These calculated values have been blurred a little, so none is exact.

The predicted metastable trap level E_t − E_v (3-/4-) for the Ge_Y–Ge_Y center in C-type yttrium oxide (remark: some electrons of Ge_Y–Ge_Y(-4) may be the host's own; the host may rearrange around Ge_Y–Ge_Y(-4)), using approximate HSE06 hybrid DFT, is about 5.28 eV.
For Ge on La's site in hexagonal La2O3 (P-3m1), the approximate HSE06 hybrid DFT metastable trap level E_t − E_v (-/2-) is 5.09 eV.
For the metastable trap level E_t − E_v (2+/+) for O on P's site next to O on P's site in zinc-blende InP (F-43m), the approximate HSE06 hybrid DFT value is about 0.8 eV.
If approximate r2SCAN meta-GGA is used for the Cu_i–Al_Si center in low quartz (silica), the resulting metastable trap level E_t − E_v (0/-) is about 6.90 eV.
For reference, the approximate r2SCAN meta-GGA metastable trap level E_t − E_v (-/2-) for the O_As–Be_Ga center in gallium arsenide (remark: the host may rearrange around Be_Ga–O_As(-2)) is 0.6 eV.
